Estimates, from a fitted model

# ML-estimated linear thermal expansivity [10⁻⁶/K]; ML-estimated thermal conductivity [W/(cm K)]; ML-estimated melting point [K]
CsTeP₃Cl₂O₁₄, 27 0.0173 640
Cs₄Sb₆, 28 0.0072 840
F4̄3m Nb₀.₈Co₀.₇₅SbPd₀.₂₅, 10 0.0316 1500
GePbO₄, 5.1 0.121 1300
KHo(TeO₄)₂, 11 0.0276 1500
Ba3InO, 18 0.0302 1200
MgAg₂SiSe₄, 6.9 0.00399 1100
InSbS, 15 0.0201 980
Ti₃Si₀.₂₄Ge₀.₇₆C₂, 9 0.339 2500
ordered Cs₁.₅K₀.₅MoO₄, 32 0.0123 1200
Al₀.₉₈Zn₀.₀₂, 22 1.83 880
Ti₄Sc₅, 10 0.121 1500
N₂Sr₃, 16 0.0241 1500
Zr0.02Ti0.98N0.98, 9 0.60 3100
RbZrPO₅, 7.9 0.0240 1800
Eu2HgN2, 15 0.0240 1400